# Predictions of a model fitted to DFT for materials that may not exist (not calculations)

[ML-r²SCAN+rVV10 with HSE06 band edges] rhombohedral Ca2AsI(0001) on top of orthorhombic YCuS2(100): valence band offset of Ca2AsI with respect to YCuS2 = 0.86 eV
[ML-r²SCAN+rVV10 with HSE06 band edges] trigonal Tm2O2S(01-11) on top of SiO2(110) [I-42d] (remark: 4f levels left out): valence band offset of Tm2O2S with respect to SiO2 = 2.82 eV
[ML-r²SCAN+rVV10 with HSE06 band edges] cubic RbBr(100) on top of orthorhombic CsO(010): valence band offset of RbBr with respect to CsO = -3.07 eV
[ML-r²SCAN+rVV10 with HSE06 band edges] monoclinic Ba2ZnO3(001) on top of hexagonal MoSe2(0001): valence band offset of Ba2ZnO3 with respect to MoSe2 = -0.49 eV